Surrogate-model predictions

AlAs, N_As bound to a nearest-neighbour As vacancy in charge state -1, zinc-blende by ML-estimated r2SCAN => activation energy for migration 2.56 eV
YOF in R-3m, +3 state of Cr in interstitial configuration, rhombohedral by surrogate r2SCAN => rate-limiting migration barrier 2.14 eV
Co in P63/mmc, interstitial N atom, hcp by ML-estimated r2SCAN => rate-limiting migration barrier 1.2 eV
GeO2 in P42/mnm, interstitial P diffusion, rutile, charge +1 by ML-r2SCAN => kinetic barrier to long-range diffusion 1.53 eV
germanium, 0 state of Mn in interstitial configuration by ML-predicted r2SCAN => migration barrier 0.33 eV
Ni in Fm-3m, vacancy-mediated Ru_Ni (V_Ni partner), fcc by ML-estimated r2SCAN => kinetic barrier to long-range diffusion 1.4 eV
zinc-blende gallium phosphide in No. 216, migration of the vanadium interstitial, 4+ charge state by surrogate r2SCAN => migration barrier 1.81 eV
monoclinic HfO2, C(O) diffusing via V(O) in charge state -2 by ML-r2SCAN => kinetic barrier to long-range diffusion 3.23 eV